Estimates for ideal, clean interfaces

Cr2AlC(0001) [P6_3/mmc] on a CuSe2(010) [Pnnm] substrate / estimated r2SCAN+rVV10 / work of separation 2.93 J m⁻²
NbC(100) [Fm-3m] on a LaH2(111) [Fm-3m] substrate / estimated r2SCAN+rVV10 / work of separation 1.58 J m⁻²
In(101)/YVO4(110) / estimated r2SCAN+rVV10 (remark: this method failed a lab check: a work of adhesion's change between two substrates) / work of separation 0.45 J m⁻²
Pnma LaScO3(100) on R-3m Ba3V2O8(01-12) / estimated r2SCAN+rVV10 / work of separation 1.17 J m⁻²